{"formula": "Sr3Mn10CuB3O21", "sg": "C2/c", "case": "at 300 K", "xc": "ML-r2SCAN+U", "isotopically pure κ_ph [W m-1 K-1]": 2.05}
{"formula": "NdCuTe2", "sg": "P3m1, No. 156", "case": "at 300 K", "xc": "ML-r2SCAN+rVV10", "isotopically pure κ_ph [W m-1 K-1]": 3.13}
{"formula": "LiCrTiO4", "sg": "Imma, No. 74", "xc": "ML-r2SCAN", "directionally averaged lattice thermal conductivity κ_l at 300 K for a monoisotopic composition (Peierls–Boltzmann equation, r2SCAN) [W m-1 K-1]": 15.1}
{"formula": "AgIn5Te8", "sg": "C2", "case": "temperature: 300", "xc": "ML-r2SCAN+rVV10", "directionally averaged lattice thermal conductivity κ_l at 300 K for a monoisotopic composition (Peierls–Boltzmann equation, r2SCAN) [W m-1 K-1]": 1.78}
{"formula": "Zr2RuPtSi2", "sg": "I-42d, No. 122", "case": "at 300 K", "xc": "ML-r2SCAN", "isotopically pure κ_ph [W m-1 K-1]": 12.6}
{"formula": "MnFe2F6", "sg": "P21/c, No. 14", "case": "at 300 K", "xc": "ML-r2SCAN+U", "isotopically pure κ_ph [W m-1 K-1]": 3.5}
{"formula": "AlSbTeO6", "sg": "P312, No. 149", "case": "at 300 K", "xc": "ML-r2SCAN", "isotopically pure κ_ph [W m-1 K-1]": 10.4}
{"formula": "Rb4ZnGa12P10", "sg": "I-43m", "case": "temperature: 300", "xc": "ML-r2SCAN", "directionally averaged lattice thermal conductivity κ_l at 300 K for a monoisotopic composition (Peierls–Boltzmann equation, r2SCAN) [W m-1 K-1]": 5.5}
{"formula": "Cs2Sr2Sc2Pd3Se9", "sg": "P-1", "xc": "ML-r2SCAN+rVV10", "directionally averaged lattice thermal conductivity κ_l at 300 K for a monoisotopic composition (Peierls–Boltzmann equation, r2SCAN) [W m-1 K-1]": 0.86}
{"formula": "LiYHf2N4", "sg": "Cmcm", "case": "at 300 K", "xc": "ML-r2SCAN", "isotopically pure κ_ph [W m-1 K-1]": 8.8}
{"formula": "Ca3Cu8O11", "sg": "P2/m, No. 10", "case": "at 300 K", "xc": "ML-r2SCAN+U", "isotopically pure κ_ph [W m-1 K-1]": 5.3}
{"formula": "Ba3ZnSO7", "sg": "P-1, No. 2", "case": "at 300 K", "xc": "ML-r2SCAN", "isotopically pure κ_ph [W m-1 K-1]": 1.17}
{"formula": "Ca5MnS6", "sg": "C2/m, No. 12", "case": "at 300 K", "xc": "ML-r2SCAN", "isotopically pure κ_ph [W m-1 K-1]": 4.0}
{"formula": "CoSn2O3", "sg": "Pnma, No. 62", "case": "at 300 K", "xc": "ML-r2SCAN", "isotopically pure κ_ph [W m-1 K-1]": 3.5}
{"formula": "Na3AlTe3", "sg": "P21/c", "case": "at 300 K", "xc": "ML-r2SCAN+rVV10", "isotopically pure κ_ph [W m-1 K-1]": 0.44}
{"formula": "Al48SnGe11O96", "sg": "C2/m, No. 12", "case": "at 300 K", "xc": "ML-r2SCAN", "isotopically pure κ_ph [W m-1 K-1]": 21.5}
{"formula": "Ba8Sb3Te2As", "sg": "P2, No. 3", "case": "at 300 K", "xc": "ML-r2SCAN+rVV10", "isotopically pure κ_ph [W m-1 K-1]": 0.90}
{"formula": "LaOBr", "sg": "P4/nmm, No. 129", "xc": "ML-r2SCAN+rVV10", "directionally averaged lattice thermal conductivity κ_l at 300 K for a monoisotopic composition (Peierls–Boltzmann equation, r2SCAN) [W m-1 K-1]": 5.9}
{"formula": "K2LaSbTe4", "sg": "P2/m, No. 10", "case": "at 300 K", "xc": "ML-r2SCAN+rVV10", "isotopically pure κ_ph [W m-1 K-1]": 1.24}
{"formula": "Bi4Te5Se", "sg": "Cm, No. 8", "case": "at 300 K", "xc": "ML-r2SCAN+rVV10", "isotopically pure κ_ph [W m-1 K-1]": 1.25}
{"formula": "Sr2Ca2WO6", "sg": "P-3m1", "case": "at 300 K", "xc": "ML-r2SCAN+rVV10", "isotopically pure κ_ph [W m-1 K-1]": 4.7}
{"formula": "AlWReO8", "sg": "P3m1, No. 156", "xc": "ML-r2SCAN", "directionally averaged lattice thermal conductivity κ_l at 300 K for a monoisotopic composition (Peierls–Boltzmann equation, r2SCAN) [W m-1 K-1]": 2.82}
{"formula": "TiRuO4", "sg": "P-421m, No. 113", "case": "at 300 K", "xc": "ML-r2SCAN", "isotopically pure κ_ph [W m-1 K-1]": 7.7}
{"formula": "AlGeAs", "sg": "Pmn21, No. 31", "case": "temperature: 300", "xc": "ML-r2SCAN", "directionally averaged lattice thermal conductivity κ_l at 300 K for a monoisotopic composition (Peierls–Boltzmann equation, r2SCAN) [W m-1 K-1]": 50}
{"formula": "Li2ZrSe2S", "sg": "C2/m", "xc": "ML-r2SCAN", "directionally averaged lattice thermal conductivity κ_l at 300 K for a monoisotopic composition (Peierls–Boltzmann equation, r2SCAN) [W m-1 K-1]": 1.74}
{"formula": "AlGaP2", "sg": "Cc, No. 9", "case": "temperature: 300", "xc": "ML-r2SCAN", "directionally averaged lattice thermal conductivity κ_l at 300 K for a monoisotopic composition (Peierls–Boltzmann equation, r2SCAN) [W m-1 K-1]": 47}
{"formula": "CdIn2GeP4", "sg": "I-42m, No. 121", "xc": "ML-r2SCAN+rVV10", "directionally averaged lattice thermal conductivity κ_l at 300 K for a monoisotopic composition (Peierls–Boltzmann equation, r2SCAN) [W m-1 K-1]": 22.3}
{"formula": "CaCrO(PO4)", "sg": "C2/c, No. 15", "case": "at 300 K", "xc": "ML-r2SCAN+U", "isotopically pure κ_ph [W m-1 K-1]": 4.1}
{"formula": "BaSrTaN3", "sg": "I41/a", "case": "temperature: 300", "xc": "ML-r2SCAN+rVV10", "directionally averaged lattice thermal conductivity κ_l at 300 K for a monoisotopic composition (Peierls–Boltzmann equation, r2SCAN) [W m-1 K-1]": 2.07}
{"formula": "Sr3GeCl2", "sg": "Cmcm, No. 63", "xc": "ML-r2SCAN", "directionally averaged lattice thermal conductivity κ_l at 300 K for a monoisotopic composition (Peierls–Boltzmann equation, r2SCAN) [W m-1 K-1]": 1.09}
{"formula": "ZnGaFeO4", "sg": "P21", "case": "at 300 K", "xc": "ML-r2SCAN", "isotopically pure κ_ph [W m-1 K-1]": 15.1}
{"formula": "Rb2PtSe2", "sg": "Immm, No. 71", "xc": "ML-r2SCAN+rVV10", "directionally averaged lattice thermal conductivity κ_l at 300 K for a monoisotopic composition (Peierls–Boltzmann equation, r2SCAN) [W m-1 K-1]": 2.82}